Estimated by a model fitted to DFT

Pm-3m MgPd(110) covered by P-3m1 Ti2O(10-10); ML-r2SCAN+rVV10; ideal work of separation (W_sep): 3.14 J/m2
P41212 SiO2(100) covered by Fd-3m Ge(110); ML-r2SCAN+rVV10; ideal work of separation (W_sep): 1.95 J/m2
P213 PdGa(110) covered by Pm-3m PrHg(110); ML-r2SCAN+rVV10; ideal work of separation (W_sep): 2.51 J/m2
Pm-3m LaCd(100) on Fm-3m TaN(100); ML-r2SCAN+rVV10; ideal work of separation (W_sep): 1.9 J/m2
P63/mmc Zr(10-10) on Fm-3m MgO(100); ML-r2SCAN+rVV10 (remark: this method failed a lab check: work of separation); ideal work of separation (W_sep): 1.2 J/m2
P63/mmc K3Bi(0001) on I-42m Cu2ZnSiTe4(103); ML-r2SCAN+rVV10; ideal work of separation (W_sep): 0.8 J/m2
F-43m ZnSe(110) covered by P63/mmc WS2(0001); ML-r2SCAN+rVV10; ideal work of separation (W_sep): 0.25 J/m2
Pnma TlAgTe(101) covered by Fm-3m VH2(111); ML-r2SCAN+rVV10 (remark: this method failed a lab check: work of separation); ideal work of separation (W_sep): 0.61 J/m2
P6222 NbGe2(10-10) on Fm-3m Au(110); ML-r2SCAN+rVV10; ideal work of separation (W_sep): 2.63 J/m2
Fm-3m Pt(100) covered by Pnma Ni2Si(100); ML-r2SCAN+rVV10; ideal work of separation (W_sep): 4.48 J/m2
R-3 CrI3(0001) covered by R-3m RbTbS2(0001); ML-r2SCAN+rVV10; ideal work of separation (W_sep): 0.26 J/m2
R-3m Ca2PI(10-14) covered by Fm-3m ThN(111); ML-r2SCAN+rVV10 (remark: this method failed a lab check: work of separation); ideal work of separation (W_sep): 0.91 J/m2
P63/mmc Os(0001) on R-3 CrGeTe3(0001); ML-r2SCAN+rVV10 (remark: this method failed a lab check: work of separation); ideal work of separation (W_sep): 1.09 J/m2
P6/mmm CoSn(10-10) covered by Fm-3m HoTe(100); ML-r2SCAN+rVV10; ideal work of separation (W_sep): 1.77 J/m2
I-42d SiO2(001) on R-3c IrF3(10-11); ML-r2SCAN+rVV10; ideal work of separation (W_sep): 1.63 J/m2
P-3m1 Nd2O3(0001) covered by Fm-3m Ni(111); ML-r2SCAN+rVV10 (remark: this method failed a lab check: work of separation); ideal work of separation (W_sep): 1.51 J/m2
Pm-3m TiRe(111) on Pnma Ni3B(010); ML-r2SCAN+rVV10; ideal work of separation (W_sep): 5.6 J/m2
Sc(0001) on ZrSi2(001) (C49 structure); ML-r2SCAN+rVV10 (remark: this method has passed no lab check, and failed one on pairs that react); separation work: 3.1 J/m2
R-3m Cs2O(0001) covered by Cmcm ZrSi(010); ML-r2SCAN+rVV10 (remark: this method failed a lab check: work of separation); ideal work of separation (W_sep): 0.55 J/m2
Hf(0001) bonded to wolframite-structured InTaO4(−111); ML-r2SCAN+rVV10 (remark: this method failed a lab check: a work of adhesion's change between two substrates); separation work: 3.32 J/m2
CuAu(101) bonded to rutile-structured OsO2(101); ML-r2SCAN+rVV10 (remark: this method has passed no lab check, and failed one on pairs that react); separation work: 1.62 J/m2
Pnma Bi2S3(100) covered by Fm-3m K2PtCl6(110); ML-r2SCAN+rVV10; ideal work of separation (W_sep): 0.16 J/m2
Fm-3m Rh(111) on P63mc ZnS(0001)A [4H polytype]; ML-r2SCAN+rVV10 (remark: this method failed a lab check: work of separation); ideal work of separation (W_sep): 1.84 J/m2
P42/n Ag4SiO4(110) covered by R-3c InBO3(10-11); ML-r2SCAN+rVV10; ideal work of separation (W_sep): 1.36 J/m2
Rh(001) on MgTiO3(0001) (ilmenite structure); ML-r2SCAN+rVV10 (remark: this method failed a lab check: a work of adhesion's change between two substrates); separation work: 1.27 J/m2
Im-3m Na(100) covered by P6/mmm NbAu2(10-10); ML-r2SCAN+rVV10; ideal work of separation (W_sep): 1.78 J/m2
P-6m2 InSe(0001) covered by Fm-3m Pt(100); ML-r2SCAN+rVV10 (remark: this method failed a lab check: work of separation); ideal work of separation (W_sep): 1.21 J/m2
I4/mmm TiGa3(101) covered by Fm-3m Fe3Al(110); ML-r2SCAN+rVV10; ideal work of separation (W_sep): 3.33 J/m2
P42/mmc PtS(101) on Fm-3m Tl2PtCl6(100); ML-r2SCAN+rVV10; ideal work of separation (W_sep): 0.76 J/m2
P4/nmm SnO(001) covered by P63/mmc Sr(10-10); ML-r2SCAN+rVV10 (remark: this method failed a lab check: work of separation); ideal work of separation (W_sep): 0.63 J/m2
P63/mmc BaNiO3(10-10) on C2/m In2Ge2O7(110); ML-r2SCAN+rVV10; ideal work of separation (W_sep): 0.55 J/m2
Pnma CoB(001) covered by P-6m2 MoP(0001); ML-r2SCAN+rVV10; ideal work of separation (W_sep): 5.07 J/m2